ML estimates for real and hypothetical materials:

Al2V2O7 (C2/c); ML-r2SCAN+U; mean electron mass 5.5 m_e
Fr2NiFe(CN)6 (Fm-3m); ML-r2SCAN; mean electron mass 4.5 m_e